Please note that all values here are machine-learned estimates of the indicated method's results, not actual calculations or measurements. Some random noise has been added.

Applied to a substitutional Ca atom adjacent to a substitutional Re atom (Ca(Ge)–Re(Ge)) in Ge, ML-predicted DFT-HSE06 gives the complex binding energy (positive means attraction) for neutral defects as about 1.5 eV.
For the complex formed when the tungsten interstitial joins the As3V cluster in silicon-I (remark: all defects neutral), the stepwise interstitial binding energy expected from ML-predicted DFT-HSE06 is about 1.91 eV.
With exchange and correlation described by ML-predicted DFT-HSE06, the binding energy (neutral pair from neutral constituents, positive means attraction) for a rhenium–titanium defect pair (Re_B–Ti_B) in h-BN is 1.2 eV.
The short answer is that the ML-predicted DFT-HSE06 pairing energy (neutral pair from neutral constituents, energy released on pairing) for a Zr_Cu-Hᵢ pair in copper(I) oxide (Cu₂O) (Pn3̄m) is 2.32 eV.
For reference, the ML-predicted DFT-HSE06 binding energy of the complex (> 0 is attractive) for neutral defects for Bi on O's site next to interstitial Li in tetragonal SrTiO3 (I4/mcm) is 2.14 eV.
Result for TaN-terminated TaN(112̄1) (ε-TaN type) coated with Cu(111), with chromium at 12.9 atoms per nm² at the boundary (remark: not checked against measurements), ML-predicted DFT-r2SCAN level, relaxed separation energy per unit area: 2.9 J m-2.
We report the ML-predicted DFT-HSE06 total binding energy (neutral cluster relative to all its separate neutral parts, positive if bound) for the vacancy-centred As2Se2V cluster in diamond-cubic Ge (Fd-3m) as 7.69 eV.
We consider the H-Mn pair (H_O–Mnᵢ) in α-quartz germanium(IV) oxide, for which the ML-predicted DFT-HSE06 complex binding energy for neutral defects (positive if bound) is 2.68 eV.
Turning to the Y–Li complex (Y_Ge–Li_Si) in zinc-blende SiGe (F-43m, chemically ordered alloy), the ML-predicted DFT-HSE06 binding energy of the complex for neutral pair from neutral constituents (energy cost of separating the pair) amounts to 2.8 eV.
The predicted pair binding energy (isolated defects minus complex) for neutral pair from neutral constituents for the Mo–W complex (Mo_Ti–W_i) in rutile titanium dioxide, using ML-predicted DFT-HSE06, is 2.8 eV.
For the S–Br complex (S_O–Br_O) in tetragonal SrTiO3, we find the ML-predicted DFT-HSE06 binding energy for neutral pair from neutral constituents (positive if bound) to be 0.3 eV.
The ML-predicted DFT-HSE06 prediction for the binding energy of the complex (neutral defects, energy cost of separating the pair) of Br on Ge's site next to interstitial Cl in diamond-cubic Ge (Fd-3m) is about 2.4 eV.
What does ML-predicted DFT-HSE06 give for the binding energy of the complex (positive if bound) for neutral pair from neutral constituents of the iron-nitrogen pair (Fe$_{\mathrm{i}}$–N$_{\mathrm{i}}$) in wurtzite aluminum nitride (P6$_3$mc, #186)? about 4.0 eV.
The predicted relaxed work of adhesion for the CuPd(110)/SiO₂(111) (α-cristobalite type) boundary decorated with 1.2e15 atoms/cm² of fluorine (remark: not checked against measurements), using ML-predicted DFT-r2SCAN, is 0.7 J m-2.
The value we adopt for the ML-predicted DFT-HSE06 neutral-interstitial binding energy of the defect in diamond cubic silicon made by adding aluminum at an interstitial site to a vacant site bordered by four Ge in substitutional positions is 5.9 eV.
